ML estimates for real and hypothetical materials (not simulated directly)

1. 1L MoSe₂ in contact with AuIn₂(111): ML-r²SCAN+rVV10 unrelaxed work of separation W_sep 0.44 J/m²
2. zirconium (No. 191), dilute Ga solute: ML-r2SCAN ΔH_sol (elemental solute reference) -0.85 eV
3. Ca2 H6 Ru1 (No. 225): ML-r2SCAN (remark: without LO-TO splitting) top zone-centre optical mode 1854 1/cm
4. S1 Te1 Zn2 (No. 122), O_{S}: ML-r²SCAN with HSE06 band edges (remark: further charges may be stable) (0/+) level relative to the valence band maximum 0.01 eV
5. Al2 Mn1 Nb1 (No. 62), (210) face: an ML model of the study of adsorption in HSE06 (starting from r²SCAN's structures) HSE06-calculated hydrogen adsorption energy ΔE_H -0.80 eV
6. Nb3 O10 V1 (No. 15), neutral Va_{Nb}, niobium-rich environment: ML-r2SCAN defect formation energy 13.36 eV
7. Bi3 La5 Mg3 Sn1 Zn1 (No. 119): ML-r2SCAN intraband plasma frequency 1.57 eV
8. SrZnNiO3 (P21/m): an ML model of an optimally tuned hybrid with spin-orbit coupling predicted bandgap energy 4.14 eV
9. KBaHfTaO6 (F-43m): ML-r²SCAN, averaged at 300 K, over all directions direction-averaged hole mass 2.23 m_e
10. Ge4 S1 Te3 (No. 31), (110) face, from the bulk band edges: ML-HSE06 ionization potential (IP) 4.63 eV
11. Ca10 S4 Se8 Sr5 Te3 (No. 2), (010) face: ML-r²SCAN+rVV10 ionization potential (IP) 4.58 eV
12. cubic strontium manganite, (111) face, from the bulk band edges: ML-r²SCAN+U ionization potential (IP) 4.93 eV
13. Sc2TeSe2 (Immm), (011) surface: ML-r²SCAN+rVV10 ionization potential (IP) 5.77 eV
14. cubic GaP(110) on top of orthorhombic BaTiO₃(100), lattice match 2: ML-r²SCAN+rVV10 with HSE06 band edges valence band lineup (film measured from the substrate) 2.34 eV
15. Hf1 K1 Li1 O3 (No. 63): ML-r²SCANh (remark: without LO-TO splitting) top zone-centre optical mode 774 1/cm
16. CsCdH3 (Pm-3m), (110) surface, from the bulk band edges: ML-r2SCAN ionization potential (IP) 4.72 eV
17. Au2 Cd3 K1 Na11 O12 (No. 12): ML-r2SCAN predicted bandgap energy 1.78 eV
18. amorphous SiO2/HfO2 with an oxide layer of 75% La and 25% Sm: ML-r2SCAN (remark: a learned potential made the glass; this method failed a lab check; the HfO2 is largely crystalline) Vth shift -0.613 V
19. Mo2 Ni2 Ti3 (No. 63): ML-r2SCAN predicted bandgap energy 0.00 eV
20. Cu9Mg2Sb (P4/mmm): ML-r2SCAN intraband plasma frequency 6.38 eV
21. magnesium indium oxide (No. 62): ML-r²SCAN+U and HSE06 static k value 20.8
22. La3 O8 Pb1 V1 (No. 63), (100) face: ML-r2SCAN surface formation energy 0.70 J/m²
23. glassy Ta₂O₅/TiO₂-doped SiO₂ (11.7 mol% Ta₂O₅ and 7.8 mol% TiO₂): ML-r2SCAN (remark: a learned potential made the glass) predicted electronic gap counting tail states 3.91 eV
24. neodymium(III) oxide (No. 206), absolute temperature 300 K: ML-r2SCAN phonon thermal conductivity of the isotopically pure crystal 9.8 W/m-K